Neural-network predictions for possibly hypothetical materials (not first-principles results).

[ML-HSE06 with spin–orbit coupling] In0.75Al0.25P/ZnSe on MgS0.6875Se0.3125(001) (remark: this method failed a lab check): valence band lineup (In0.75Al0.25P measured from ZnSe) = 0.31 eV
[ML-HSE06 with spin–orbit coupling] In0.1875Al0.8125As/In0.4375Al0.1875Ga0.375As on GaAs(001) (remark: this method failed a lab check): valence band lineup (In0.1875Al0.8125As measured from In0.4375Al0.1875Ga0.375As) = -0.42 eV
[ML-HSE06 with spin–orbit coupling] ZnTe/Cd0.25Mg0.75S0.6875Te0.3125 on InAs(001) (remark: this method failed a lab check): valence band lineup (ZnTe measured from Cd0.25Mg0.75S0.6875Te0.3125) = 0.87 eV
[ML-HSE06 with spin–orbit coupling] junction between GaAsSb (Sb content 62.5%) and InGaAs (In content 50%), pseudomorphic on InP(110) (remark: this method failed a lab check): valence band lineup (GaAs0.375Sb0.625 measured from In0.5Ga0.5As) = 0.52 eV
[ML-HSE06 with spin–orbit coupling] Si0.375Ge0.625/Al0.25Ga0.75As on Ge(001) (remark: this method failed a lab check): valence band lineup (Si0.375Ge0.625 measured from Al0.25Ga0.75As) = 0.44 eV
[ML-HSE06 with spin–orbit coupling] junction between GaAs and GaAsP (P content 68.75%), pseudomorphic on Ge(110) (remark: this method failed a lab check): valence band lineup (GaAs measured from GaAs0.3125P0.6875) = 0.21 eV
[ML-HSE06 with spin–orbit coupling] AlP/Al0.25Ga0.75As on GaAs0.4375P0.5625(001) (remark: this method failed a lab check): valence band lineup (AlP measured from Al0.25Ga0.75As) = -1.04 eV
[ML-HSE06 with spin–orbit coupling] GaAs/In0.5625Al0.4375P on GaP(110) (remark: this method failed a lab check): valence band lineup (GaAs measured from In0.5625Al0.4375P) = 0.71 eV
[ML-HSE06 with spin–orbit coupling] junction between GaAs and In0.5Al0.25Ga0.25As0.3125P0.6875, pseudomorphic on GaP(001) (remark: this method failed a lab check): valence band lineup (GaAs measured from In0.5Al0.25Ga0.25As0.3125P0.6875) = 0.40 eV
[ML-HSE06 with spin–orbit coupling] junction between AlGaAs (Al content 25%) and AlAs, pseudomorphic on Al0.75Ga0.25P(001) (remark: this method failed a lab check): valence band lineup (Al0.25Ga0.75As measured from AlAs) = 0.47 eV
[ML-HSE06 with spin–orbit coupling] junction between MgSSe (Se content 87.5%) and InP, pseudomorphic on GaAs(001) (remark: this method failed a lab check): valence band lineup (MgS0.125Se0.875 measured from InP) = -1.44 eV
[ML-HSE06 with spin–orbit coupling] junction between AlGaAs (Al content 43.75%) and Al0.9375Ga0.0625As0.25P0.75, pseudomorphic on GaAs(001) (remark: this method failed a lab check): valence band lineup (Al0.4375Ga0.5625As measured from Al0.9375Ga0.0625As0.25P0.75) = 0.53 eV
[ML-HSE06 with spin–orbit coupling] junction between In0.375Al0.625As0.8125P0.1875 and InGaP (In content 87.5%), pseudomorphic on InP(001) (remark: this method failed a lab check): valence band lineup (In0.375Al0.625As0.8125P0.1875 measured from In0.875Ga0.125P) = 0.10 eV
[ML-HSE06 with spin–orbit coupling] ZnO/In0.125Al0.875N on AlN(0001) (remark: this method failed a lab check): valence band lineup (ZnO measured from In0.125Al0.875N) = 0.60 eV
[ML-HSE06 with spin–orbit coupling] GaAs/Ge0.9375Sn0.0625 on GaAs(001) (remark: this method failed a lab check): valence band lineup (GaAs measured from Ge0.9375Sn0.0625) = -0.71 eV
[ML-HSE06 with spin–orbit coupling] junction between InGaAs (In content 31.25%) and GaPSb (Sb content 31.25%), pseudomorphic on GaAs(001) (remark: this method failed a lab check): valence band lineup (In0.3125Ga0.6875As measured from GaP0.6875Sb0.3125) = -0.03 eV
[ML-HSE06 with spin–orbit coupling] junction between InAsP (P content 56.25%) and In0.125Al0.375Ga0.5As, pseudomorphic on In0.75Al0.25As(001) (remark: this method failed a lab check): valence band lineup (InAs0.4375P0.5625 measured from In0.125Al0.375Ga0.5As) = -0.22 eV
[ML-HSE06 with spin–orbit coupling] junction between In0.1875Al0.125Ga0.6875As0.375P0.625 and AlP, pseudomorphic on GaAs(001) (remark: this method failed a lab check): valence band lineup (In0.1875Al0.125Ga0.6875As0.375P0.625 measured from AlP) = 0.60 eV
[ML-HSE06 with spin–orbit coupling] junction between InAlP (In content 37.5%) and AlAsSb (Sb content 43.75%), pseudomorphic on Si0.59Ge0.41(001) (remark: this method failed a lab check): valence band lineup (In0.375Al0.625P measured from AlAs0.5625Sb0.4375) = -1.04 eV
[ML-HSE06 with spin–orbit coupling] In0.625Al0.375As/In0.25Ga0.75As0.375Sb0.625 on In0.75Al0.25As(001) (remark: this method failed a lab check): valence band lineup (In0.625Al0.375As measured from In0.25Ga0.75As0.375Sb0.625) = -0.68 eV
[ML-HSE06 with spin–orbit coupling] Si0.0625Ge0.9375/Hg0.1875Mg0.8125S0.75Se0.25 on Si0.75Ge0.25(001) (remark: this method failed a lab check): valence band lineup (Si0.0625Ge0.9375 measured from Hg0.1875Mg0.8125S0.75Se0.25) = 2.17 eV
[ML-HSE06 with spin–orbit coupling] junction between InAlAs (In content 25%) and InAlAs (In content 31.25%), pseudomorphic on GaAs(110) (remark: this method failed a lab check): valence band lineup (In0.25Al0.75As measured from In0.3125Al0.6875As) = -0.08 eV
[ML-HSE06 with spin–orbit coupling] junction between ZnCdSe (Zn content 31.25%) and GaP, pseudomorphic on GaAs(001) (remark: this method failed a lab check): valence band lineup (Zn0.3125Cd0.6875Se measured from GaP) = -0.35 eV
[ML-HSE06 with spin–orbit coupling] junction between InGaAs (In content 93.75%) and In0.5Al0.0625Ga0.4375Sb, pseudomorphic on In0.9375Ga0.0625P(001) (remark: this method failed a lab check): valence band lineup (In0.9375Ga0.0625As measured from In0.5Al0.0625Ga0.4375Sb) = -0.88 eV